Surrogate-model predictions

## PbS(100) covered by HoRh(100)
ML-r2SCAN+rVV10 results
remark: this method failed a lab check: work of separation
interfacial work of separation: 2.33 J m-2

## Im-3m Nb(111) on Pnma BaI2(001)
ML-r2SCAN+rVV10 results
remark: this method failed a lab check: work of separation
interfacial work of separation: 0.92 J m-2

## Pd(111) covered by SrSn(001)
ML-r2SCAN+rVV10 results
interfacial work of separation: 2.59 J m-2

## Immm V3B4(001) on F-43m BN(110)
ML-r2SCAN+rVV10 results
remark: this method failed a lab check: work of separation
interfacial work of separation: 2.43 J m-2

## P-6m2 WN(10-12) on I41/amd Sn(110)
ML-r2SCAN+rVV10 results
interfacial work of separation: 2.75 J m-2

## R-3m PtCoO2(01-12) on Fm-3m LiI(100)
ML-r2SCAN+rVV10 results
remark: this method failed a lab check: work of separation
interfacial work of separation: 0.69 J m-2

## Hf(0001) deposited on orthorhombic perovskite-structured LaGaO<sub>3</sub>(100)
ML-r2SCAN+rVV10 results
remark: this method failed a lab check: a work of adhesion's change between two substrates
interfacial work of separation: 3.44 J m-2

## LaLuO<sub>3</sub>(100) covered by MnSb(10-10)
ML-r2SCAN+rVV10 results
remark: this method failed a lab check: work of separation
interfacial work of separation: 1.23 J m-2

## Ni(111) deposited on Al-ended 211 MAX-structured Ti<sub>2</sub>AlC(0001)
ML-r2SCAN+rVV10 results
remark: this method has passed no lab check, and failed one on pairs that react
interfacial work of separation: 4.46 J m-2

## ZrMo<sub>2</sub>(111) covered by IrSi(010)
ML-r2SCAN+rVV10 results
interfacial work of separation: 4.88 J m-2

## Pt<sub>3</sub>Si(10-1) covered by NbAu<sub>2</sub>(11-20)
ML-r2SCAN+rVV10 results
interfacial work of separation: 3.41 J m-2

## HfH<sub>2</sub>(101) covered by PtCoO<sub>2</sub>(11-20)
ML-r2SCAN+rVV10 results
interfacial work of separation: 3.29 J m-2

## MgO<sub>2</sub>H<sub>2</sub>(0001) covered by TiSe<sub>2</sub>(0001)
ML-r2SCAN+rVV10 results
remark: this method failed a lab check: work of separation
interfacial work of separation: 0.3 J m-2

## LaMg(100) covered by Ir<sub>2</sub>Si(010)
ML-r2SCAN+rVV10 results
interfacial work of separation: 3.63 J m-2

## TiTe<sub>2</sub>(0001) covered by LaPt<sub>2</sub>(111)
ML-r2SCAN+rVV10 results
interfacial work of separation: 1.52 J m-2

## Ni<sub>2</sub>Ge(100) covered by TaB(111)
ML-r2SCAN+rVV10 results
interfacial work of separation: 3.89 J m-2

## Pmmn TaNi3(001) on P6/mmm CoSn(10-10)
ML-r2SCAN+rVV10 results
interfacial work of separation: 4.18 J m-2

## P21/m ZrTe3(001) on P63/mmc Pt2Si3(10-10)
ML-r2SCAN+rVV10 results
interfacial work of separation: 0.64 J m-2

## MoGe<sub>2</sub>(101) covered by PtAl(100)
ML-r2SCAN+rVV10 results
interfacial work of separation: 2.66 J m-2

## B<sub>4</sub>C(010) covered by VTc(110)
ML-r2SCAN+rVV10 results
remark: this method failed a lab check: work of separation
interfacial work of separation: 4.59 J m-2

## Ta(110) deposited on orthorhombic perovskite-structured LaInO<sub>3</sub>(010)
ML-r2SCAN+rVV10 results
remark: this method failed a lab check: a work of adhesion's change between two substrates
interfacial work of separation: 3.58 J m-2

## R3m GeTe(11-20) on Pbca PdSe2(001)
ML-r2SCAN+rVV10 results
interfacial work of separation: 0.4 J m-2

## cubic CdS(110) covered by CoGe<sub>2</sub>(111)
ML-r2SCAN+rVV10 results
remark: this method failed a lab check: work of separation
interfacial work of separation: 1.07 J m-2

## Im-3m Li(110) on C2/m Ta2Te3(20-1)
ML-r2SCAN+rVV10 results
interfacial work of separation: 1.32 J m-2

## Rh(001) on TaN(10−11) (ε-TaN structure)
ML-r2SCAN+rVV10 results
remark: this method has passed no lab check, and failed one on pairs that react
interfacial work of separation: 4.21 J m-2

## LaSb(100) covered by TiN(100)
ML-r2SCAN+rVV10 results
interfacial work of separation: 0.91 J m-2

## NaTmS<sub>2</sub>(0001) covered by CuAlSe<sub>2</sub>(110)
ML-r2SCAN+rVV10 results
interfacial work of separation: 0.29 J m-2

## Pt<sub>2</sub>Si<sub>3</sub>(0001) covered by Cu<sub>3</sub>Al(100)
ML-r2SCAN+rVV10 results
interfacial work of separation: 2.66 J m-2

## In(101) covered by MgB<sub>2</sub>(10-10)
ML-r2SCAN+rVV10 results
interfacial work of separation: 1.79 J m-2

## ZnSe(110) covered by V<sub>2</sub>MoO<sub>8</sub>(010)
ML-r2SCAN+rVV10 results
interfacial work of separation: 0.71 J m-2

## Pm-3m TiRu(100) on R3m RbIO3(11-20)
ML-r2SCAN+rVV10 results
remark: this method failed a lab check: work of separation
interfacial work of separation: 4.93 J m-2

## P-6m2 NbN(10-10) on Pmmn RuB2(001)
ML-r2SCAN+rVV10 results
interfacial work of separation: 2.71 J m-2